Estimates for ideal, clean interfaces

| compound | functional | remark | result |
|---|---|---|---|
| InS(100) covered by LaMg(110) | surrogate r²SCAN+rVV10 | this method failed a lab check: work of separation | separation work 2.39 J/m2 |
| I4/mcm CoSn2(101) on R-3m KLaTe2(11-20) | surrogate r²SCAN+rVV10 | this method failed a lab check: work of separation | separation work 0.72 J/m2 |
| Sr₂Ru₃O₁₀(101̄) covered by Pt(110) | surrogate r²SCAN+rVV10 | - | separation work 2.44 J/m2 |
| Bi₂TeO₆(010) covered by MgSc₂S₄(100) | surrogate r²SCAN+rVV10 | - | separation work 1.64 J/m2 |
| Ti₈C₅(011̄2) covered by HoMg(100) | surrogate r²SCAN+rVV10 | - | separation work 2.3 J/m2 |
| B-terminated YB₂(0001) (aluminium diboride type) with a TiAl(101) overlayer | surrogate r²SCAN+rVV10 | this method has passed no lab check, and failed one on pairs that react | ideal work of separation (W_sep) 5.78 J/m2 |
| IrSb₃(110) covered by BAs(110) | surrogate r²SCAN+rVV10 | - | separation work 1.59 J/m2 |
| MgPSe₃(0001) covered by LaPt₂(111) | surrogate r²SCAN+rVV10 | this method failed a lab check: work of separation | separation work 1.44 J/m2 |